Approximate values from a learned model for real and hypothetical materials (not simulated directly)

We ran ML-r2SCAN+rVV10 on a half-Heusler HoAuSn(110)/cubic AlP(110) junction (remark: this method failed a lab check) and found that its work per unit area to separate the interface into two free surfaces is 1.4 J m-2.
We ran ML-r2SCAN+rVV10 on monoclinic La₆SbSe₃S₂ (C2/m) and found that its predicted electronic band gap is 0.0 eV.
When triclinic Cd₂USc₂Pu₂Ca₂O₁₇ (P1̄) is calculated with ML-r2SCAN+rVV10, averaged at 300 K, the ⟨m_h*⟩ is 5 m₀.
We ran ML-r2SCAN+rVV10 with HSE06 band edges on hexagonal TaB₂(101̄1) deposited on tetragonal Bi₂O₂Se(103) (remark: this method failed a lab check) and found that its electron barrier height is -0.5 eV.